ML estimates for known or invented materials (not first-principles results)

| compound | space group | method | 650 nm reflectance [%] |
|---|---|---|---|
| Al2Ni5Zn | Cmm2, orthorhombic | ML-r2SCAN meta-GGA | 63.9 |